Machine-learning estimates for materials that may not exist (not calculations):

ML-r2SCAN+rVV10 run on rhombohedral ordered Ba0.5Ca0.5KBr3 [R3] finished: me* = 0.41 m_0
ML-r2SCAN+rVV10 with HSE06 band edges run on I-42d MgSiAs2(110) on P-3m1 Ho2O2Se(0001) (remark: 4f levels left out) finished: valence band discontinuity ΔEv (positive if higher in MgSiAs2) = 0.53 eV
ML-r²SCAN run on hexagonal RhPt6In [P6_3mc] finished: ωp = 4.04 eV
ML-r2SCAN+rVV10 with HSE06 band edges run on orthorhombic Ba2TiS4 [Pnma], substitutional Sc impurity at the Ti site (remark: further charges may be stable) finished: charge-state transition level (0/+) referenced to the VBM = 0.52 eV
ML-r²SCAN run on trigonal Nd(OH)3 [P3m1] finished: hole mass = 1.78 m_0
ML-r²SCAN run on orthorhombic Th8Nb4Zn9Rh3 [Amm2] finished: estimated Eg = 0.00 eV
ML-r2SCAN+U run on monoclinic ZnV2(HAsO4)(AsO4)2 [P2_1/c] finished: hole mass = 14.4 m_0
ML-r2SCAN+rVV10 run on amorphous Zr88Ga12 oxide (remark: a learned potential made the glass) finished: E_form = -3.49 eV atom⁻¹
ML-r²SCAN run on rhombohedral TiAl4Fe4 [R3m] finished: shear modulus = 73 GPa
ML-r2SCAN+rVV10 run on Fm-3m Al(100) on a R-3 ZnGeO3(0001) substrate (remark: this method failed a lab check) finished: work of separation (WoS) = 1.00 J m⁻²
ML-r2SCAN+U run on monoclinic MgTi3CoP7O26 [P2] (remark: without LO-TO splitting) finished: highest Γ-point phonon frequency = 1287 cm⁻¹
ML-r²SCAN run on a-Hf–Cu (67 at.% Hf and 33 at.% Cu) (remark: a learned potential made the glass; the modulus is about 15% above a fully relaxed glass's) finished: elastic modulus = 88 GPa
ML-r2SCAN+rVV10 run on interface between Ag(001) and HfSi2(101) (C49 structure) (remark: this method failed a lab check) finished: interfacial cleavage energy = 2.12 J m⁻²
ML-r²SCAN run on tetragonal Pd7Ge2As(105) surface [I4/mmm] finished: E_surf = 1.17 J m⁻²
ML-r²SCAN run on tetragonal UCu4Sn8 [I4/mmm], tin–copper anti-site defect pair, charge: 0 finished: formation energy of a pair of neighbouring anti-site defects = 0.99 eV
ML-r2SCAN+rVV10 run on C8H8OSe [P21/c] finished: formation energy = -0.08 eV atom⁻¹